# Approximate values from a learned model for known or invented materials

According to ML-HSE06 + spin-orbit coupling, the In0.625Ga0.375As/Al0.3125Ga0.6875As0.375Sb0.625 heterojunction (substrate: Al0.9375Ga0.0625As(001)) (remark: this method failed a lab check) has a VBO (first layer relative to the second layer) of -0.43 eV.
According to ML-r²SCAN with HSE06 band edges, a Pd_Co center in Co3 Nb1 Si3 Ta2 (R-3m) (remark: further charges may be stable) has a (0/-) thermodynamic transition level above the valence band edge of 0.89 eV.
At the ML-r²SCAN with HSE06 band edges level, AlGaN2(000-1) covered by YGa6 (remark: this method failed a lab check) shows an Ec − EF at the interface of 1.82 eV.
At the ML model of the study of a defect (r²SCAN+rVV10, against HSE06's band edges) level, interstitial S in CsK2Au3Sb2 (R-3m) (remark: further charges may be stable) shows a ΔEf of the defect at midgap under optimal growth conditions for its formation of 1.41 eV.
At the ML-DFT (r2SCAN) level, As2 S1 Se1 Te1 (P21/m) (absolute temperature 300 K) shows a κ_lat without phonon-isotope scattering of 1.20 W m-1 K-1.
At the ML-hybrid DFT (HSE06) level, bromine (Cmce) shows an estimated band gap of 2.57 eV.
According to ML-HSE06 + spin-orbit coupling, the GaAs0.75Sb0.25/GaAs0.4375P0.5625 heterojunction (substrate: In0.0625Al0.9375P(001)) (remark: this method failed a lab check) has a VBO (first layer relative to the second layer) of 0.79 eV.
According to ML-r²SCAN+rVV10 with HSE06 band edges, CuAu(101) on CaO(001) (rock salt structure) has an Ec − EF at the interface of 3.16 eV.
According to ML-DFT (r2SCAN), Cs1 N2 Pa1 (I-42d) has a K0 of 70 GPa.
At the ML-r²SCAN+rVV10 level, Ag1 Ni3 Sb8 (Immm) shows a heat of formation of -0.07 eV atom⁻¹.
According to ML-r²SCAN+rVV10 with HSE06 band edges, tetragonal CsAuCl3(001) on a cubic Rb3AuO(100) substrate has a VBO (film relative to the substrate) of -0.55 eV.
At the ML-DFT (r2SCAN) level, C1 Cr8 O3 (C2) (remark: without LO-TO splitting) shows an ω_max(Γ) of 630 cm⁻¹.
At the ML-r²SCAN+rVV10 level, melt-quenched amorphous Si30Al6.6O50.8N12.7 (remark: a learned potential made the glass) shows a ΔEf of -2.54 eV atom⁻¹.
At the ML-DFT (r2SCAN) level, ordered Ge0.3125Si0.6875 (Cm) shows a shear modulus of 65 GPa.
At the ML-r²SCAN+rVV10 level, Ba2 Bi3 Ca5 P2 (I4/mmm) shows a K0 of 35.9 GPa.
According to ML-r²SCAN+rVV10 with HSE06 band edges, the tetragonal V8N(100)/orthorhombic V2MoO8(010) contact (remark: this method failed a lab check) has an Ec − EF at the interface of -0.19 eV.
According to ML-DFT (r2SCAN), Ag1 Pt1 Sr2 (Amm2) has an unscreened plasma frequency of 3.96 eV.
At the ML-r²SCAN, quasi-harmonic to first order level, N6 Nb4 Y1 (P-421m) shows a r2SCAN-calculated average linear thermal expansivity at T = 300 K of 7.0 ppm/K.
At the ML-HSE06 + spin-orbit coupling level, the In0.875Ga0.125As0.8125P0.1875/GaSb heterojunction (substrate: GaSb(110)) (remark: this method failed a lab check) shows a CBO (second layer relative to the first layer) of 0.93 eV.
According to ML-DFT (r2SCAN), Ba3 Ga2 Ni3 Pd11 Sb6 Sc2 (Pm) has an unscreened plasma frequency of 2.97 eV.
At the ML-r²SCAN+rVV10 level, a film of hexagonal Dy(0001) on tetragonal TiSb2(110) (remark: this method failed a lab check) shows a work of separation of 2.81 J m-2.
According to ML-DFT (r2SCAN), O2 S4 W3 (Cm) has an estimated band gap of 1.47 eV.
At the ML-r²SCAN+rVV10 level, SbB3S6 (R3) shows an estimated band gap of 1.96 eV.
At the ML-r²SCAN+rVV10 level, a-Te57Ge27As16 (remark: a learned potential made the glass) shows a mass density of 5.32 g/cm3.